Estimated by a model fitted to DFT

Crystal, Theory, Remark, Work of separation [J m⁻²]
CoSi2(110) deposited on TiRu(110), ML-predicted r2SCAN+rVV10, -, 4.54
R-3c Ti2O3(01-12) on R-3c Cr2O3(01-12), ML-predicted r2SCAN+rVV10, this method failed a lab check: work of separation, 3.55
Mg3Sb2(0001) deposited on cubic ZnS(111)A, ML-predicted r2SCAN+rVV10, -, 1.02
I4/mcm Mo5Ge3(110) on P213 ZrOS(110), ML-predicted r2SCAN+rVV10, this method failed a lab check: work of separation, 1.63
Li(110) on a C40-structured VSi2(11−21) substrate, ML-predicted r2SCAN+rVV10, "this method has passed no lab check, and failed one on pairs that react", 1.68
I41md TaP(001) on Fm-3m K2Se(110), ML-predicted r2SCAN+rVV10, this method failed a lab check: work of separation, 1.19
Fe(110) on a N-terminated TaN(0001) (tungsten carbide type) substrate, ML-predicted r2SCAN+rVV10, "this method has passed no lab check, and failed one on pairs that react", 4.27
Ti5Te4(100) deposited on ZrS(001), ML-predicted r2SCAN+rVV10, -, 0.38
Zr3Te(101) deposited on Ga(111), ML-predicted r2SCAN+rVV10, -, 2.57
C2/m Pt3Si(110) on P63/mmc Na3Sb(10-10), ML-predicted r2SCAN+rVV10, this method failed a lab check: work of separation, 1.36
LaPd3(100) deposited on ZnSb2O6(100), ML-predicted r2SCAN+rVV10, this method failed a lab check: work of separation, 2.67
Pd3Sn(110) deposited on SmSI(0001), ML-predicted r2SCAN+rVV10, this method failed a lab check: work of separation, 0.7
Pt2Si(101) deposited on Pt3Ge2(100), ML-predicted r2SCAN+rVV10, -, 3.17
MoP(10-10) deposited on LaMg3(111), ML-predicted r2SCAN+rVV10, -, 2.95
I4/mmm WSi2(101) on Pm-3m ScAl3(100), ML-predicted r2SCAN+rVV10, -, 2.84
PaN(100) deposited on BAs(100), ML-predicted r2SCAN+rVV10, this method failed a lab check: work of separation, 3.09
Sr(111) on a K2NiF4-structured Sr2TiO4(001) substrate, ML-predicted r2SCAN+rVV10, this method failed a lab check: a work of adhesion's change between two substrates, 0.82
TaIr3(100) deposited on PaAs2(001), ML-predicted r2SCAN+rVV10, -, 4.27
BiInO3(100) deposited on DyCl3(010), ML-predicted r2SCAN+rVV10, -, 0.44
TbHg(111) deposited on Mg(0001), ML-predicted r2SCAN+rVV10, -, 1.54
Ru(10-10) deposited on Pt2Si3(0001), ML-predicted r2SCAN+rVV10, -, 4.15
Zr(0001) on a Ca-terminated orthorhombic perovskite-structured CaZrO3(010) substrate, ML-predicted r2SCAN+rVV10, this method failed a lab check: a work of adhesion's change between two substrates, 1.68
monoclinic MoO2(10-1) deposited on Rb2O(111), ML-predicted r2SCAN+rVV10, this method failed a lab check: work of separation, 0.77
ThRh3(110) deposited on MgAu(110), ML-predicted r2SCAN+rVV10, -, 3.17
Nb3Ge(111) deposited on Tm(0001), ML-predicted r2SCAN+rVV10, -, 3.24
Pd(111) on a M′-fergusonite-structured YTaO4(010) substrate, ML-predicted r2SCAN+rVV10, this method failed a lab check: a work of adhesion's change between two substrates, 0.82
Fm-3m Al(100) on I41md TaAs(001), ML-predicted r2SCAN+rVV10, -, 3.98
Nb5Te4(110) deposited on Ba3SiO5(001), ML-predicted r2SCAN+rVV10, this method failed a lab check: work of separation, 0.95
Sr2Nb5O9(001) deposited on RbCaF3(100), ML-predicted r2SCAN+rVV10, this method failed a lab check: work of separation, 1.16
Mo5Si3(100) deposited on HfO2(001) (Pbca), ML-predicted r2SCAN+rVV10, this method failed a lab check: work of separation, 2.04
Zr2Si(001) deposited on TiB2(10-12), ML-predicted r2SCAN+rVV10, -, 4.4
ZrTe2(0001) deposited on MnAs(10-11), ML-predicted r2SCAN+rVV10, -, 0.66